Surrogate-model predictions

| compound | method | remark | work of separation [J/m²] |
|---|---|---|---|
| R-3m NaLuS2(0001) on I4/mmm Sr2TiO4(001) | surrogate r2SCAN+rVV10 | - | 0.66 |
| ZrGe(001)/Fe(100) interface | surrogate r2SCAN+rVV10 | - | 2.94 |
| I4/mmm TiGa3(112) on Fm-3m Ni(110) | surrogate r2SCAN+rVV10 | - | 4.28 |
| I4/mmm TiAl3(001) on R-3c NdAlO3(01-12) | surrogate r2SCAN+rVV10 | this method failed a lab check: work of separation | 1.77 |
| P21/m Nb2Se3(10-1) on Pnma LaScO3(001) | surrogate r2SCAN+rVV10 | this method failed a lab check: work of separation | 0.92 |
| Os(0001) on top of MgAl<sub>2</sub>O<sub>4</sub>(001) | surrogate r2SCAN+rVV10 | this method failed a lab check: a work of adhesion's change between two substrates | 0.9 |
| CuAl<sub>2</sub>(211)/CoPt(101) interface | surrogate r2SCAN+rVV10 | - | 3.74 |
| Ti<sub>5</sub>Si<sub>3</sub>(0001)/InSiTe<sub>3</sub>(0001) interface | surrogate r2SCAN+rVV10 | this method failed a lab check: work of separation | 2.3 |
| ThO<sub>2</sub>(111)/ZnSe(111)A interface | surrogate r2SCAN+rVV10 | - | 0.88 |
| LaCuOS(001)/SrMg<sub>2</sub>Sb<sub>2</sub>(0001) interface | surrogate r2SCAN+rVV10 | - | 1.3 |
| Be(0001) on MoSi-ended Mo3Si(001) (A15 structure) | surrogate r2SCAN+rVV10 | this method has passed no lab check, and failed one on pairs that react | 3.27 |
| Cd(0001) on top of SnO<sub>2</sub>(110) | surrogate r2SCAN+rVV10 | this method failed a lab check: a work of adhesion's change between two substrates | 1.1 |